Estimated by a model fitted to DFT

Formula	Functional	Interface separation energy [J m⁻²]
Pnma LaScO3(001) on Cmc21 Sr2Nb2O7(010)	ML-r2SCAN+rVV10	1.23
Sn(110) on TaO2(100)	ML-r2SCAN+rVV10	0.7